Surrogate-model predictions

crystal, functional, remark, work of separation [J/m²]
Ti(0001) on ruthenium diboride-structured RuB2(210), ML-predicted r²SCAN+rVV10, "this method has passed no lab check, and failed one on pairs that react", 5.15
Na2S5(011)/KLaO2(10-14) junction, ML-predicted r²SCAN+rVV10, -, 0.46
HfGe2(010)/SrTiO3(100) junction, ML-predicted r²SCAN+rVV10, this method failed a lab check: work of separation, 2.44
I4/mcm Ta2Ni(110) on Pm-3m ScPt3(111), ML-predicted r²SCAN+rVV10, -, 5.08
Fm-3m SnTe(100) on I-42d CuAlS2(110), ML-predicted r²SCAN+rVV10, -, 0.48
FePt(001)/YPt2(111) junction, ML-predicted r²SCAN+rVV10, -, 3.75
NbGa3(001)/CuAlSe2(110) junction, ML-predicted r²SCAN+rVV10, this method failed a lab check: work of separation, 1.28
Pm-3n Nb3Sn(100) on P4/nmm WO3(001), ML-predicted r²SCAN+rVV10, this method failed a lab check: work of separation, 2.66
hexagonal YSi2(10-10)/PdCu3(100) junction, ML-predicted r²SCAN+rVV10, -, 3.07
KCl(100)/hexagonal MoS2(0001) junction, ML-predicted r²SCAN+rVV10, -, 0.23
CuAl(001)/Ag(100) junction, ML-predicted r²SCAN+rVV10, -, 2.64
HfB12(111)/ZnGeO3(0001) junction, ML-predicted r²SCAN+rVV10, this method failed a lab check: work of separation, 1.12
Pd(100)/ScB2(10-11) junction, ML-predicted r²SCAN+rVV10, -, 4.01
AlGaAs2(001) [zincblende (100)]/ZnCN2(100) junction, ML-predicted r²SCAN+rVV10, -, 0.56
Pm-3m Cu3Au(100) on Cmce Bi2TeO6(010), ML-predicted r²SCAN+rVV10, this method failed a lab check: work of separation, 1.97
Al(110)/LaPb3(100) junction, ML-predicted r²SCAN+rVV10, -, 1.5
SiTe2(10-10)/As2Te3(001) junction, ML-predicted r²SCAN+rVV10, this method failed a lab check: work of separation, 0.21
I4/mmm In(001) on P2/c ZnWO4(010), ML-predicted r²SCAN+rVV10, this method failed a lab check: work of separation, 0.45
P213 RuSi(100) on Fm-3m SnTe(100), ML-predicted r²SCAN+rVV10, -, 1.99
ScPt3(110)/CuGaSe2(110) junction, ML-predicted r²SCAN+rVV10, this method failed a lab check: work of separation, 2.24
Si(100)/MgTe(10-10) junction, ML-predicted r²SCAN+rVV10, -, 0.94
Sb2Te(0001)/Tm(0001) junction, ML-predicted r²SCAN+rVV10, -, 2.35
WS2(0001)/rhombohedral LaAlO3(0001) junction, ML-predicted r²SCAN+rVV10, -, 0.37
SiTe2(01-11)/Ag3Sn(001) junction, ML-predicted r²SCAN+rVV10, -, 0.72